| compound | space group | case | theory | remark | result |
|---|---|---|---|---|---|
| a-Al2O3 with a crystalline MoCoC2 overlayer, interfacial oxygen 7 nm⁻² | - | - | ML-r2SCAN | a learned potential made the glass; this method failed a lab check | effective workfunction Φ_eff 5.1 eV |
| KAsP2O7 | P21/c | (001) slab, from the bulk band edges | ML-r2SCAN | - | VBM depth below vacuum 7.4 eV |
| melt-quenched amorphous Nb15.4Hf10.1Y4.4Zr1.6O68.5 | - | - | ML-r2SCAN+rVV10 | a learned potential made the glass | density 6.1 g/cm^3 |
| AgNiGaF6 | P-31c | - | ML-r2SCAN+U and HSE06 | - | static dielectric constant κ 5.6 |
| Ca21Ge11 | Amm2 | - | ML-r2SCAN | - | predicted VBM–CBM gap 0.0 eV |
| BiGaS3 | P21/m | for T = 300 K | ML-r2SCAN+rVV10 | - | phonon thermal conductivity of the isotopically pure crystal 2.2 W m-1 K-1 |
| NiSb8Pt3 | Pmma | - | ML-r2SCAN | - | predicted VBM–CBM gap 0.0 eV |
| Ba(110) on CoSi(001) (FeSi structure) | - | - | ML-r2SCAN+rVV10 | this method failed a lab check | interfacial work of separation 2.1 J/m^2 |
| Mg4Cd6Sb5N15 | Cmc21 | substitutional indium impurity at the cadmium site (In_Cd) | ML-DD-RSH-CAM | further charges may be stable | (0/−1) CTL above the VBM 2.4 eV |
| a-Zn0.9Ta0.1O0.7N0.3–4H-SiC interface | - | - | ML-r2SCAN with hybrid band edges | a learned potential made the glass; this method failed a lab check | conduction band discontinuity (insulator relative to the semiconductor) -1.6 eV |
| TiAlP | Pnma | - | ML-r2SCAN | - | predicted VBM–CBM gap 0.0 eV |
| trigonal La2O3 (0001) on top of orthorhombic Sb2Se3 (100) | - | - | ML-r2SCAN+rVV10 with HSE06 band edges | - | valence band offset (film relative to the substrate) -1.3 eV |